Estimated by a model fitted to DFT

compound & method & work of separation per unit area [J/m2] \\
\hline
I4/mcm Zr2Ni(101) on Pm-3n W(110) & ML-r2SCAN+rVV10 & 4.61 \\
film of orthorhombic KCuO2(010) on tetragonal CuInS2(101) & ML-r2SCAN+rVV10 & 0.24 \\